A fitted model's guesses for possibly hypothetical materials

Tm2Si2Se2O5 in P-1, No. 2 | ML-r2SCAN meta-GGA | specific heat at constant volume at 298 K 0.328 J/(g K)
V2ScLaO8 in I-4m2, No. 119 | ML-r2SCAN meta-GGA | specific heat at constant volume at 298 K 0.551 J/(g K)
Al2Ge4O12 in P-1, No. 2 | ML-r²SCAN+rVV10 | specific heat at constant volume at 298 K 0.566 J/(g K)
GaSiS in R-3m, No. 166 | ML-r²SCAN+rVV10 | specific heat at constant volume at 298 K 0.498 J/(g K)